Estimates for ideal, clean interfaces

* film of tetragonal CoPt(001) on orthorhombic Cd₂GeAs₄(001): estimated r2SCAN+rVV10 (remark: this method failed a lab check: work of separation) work of separation per unit area 2.27 J/m^2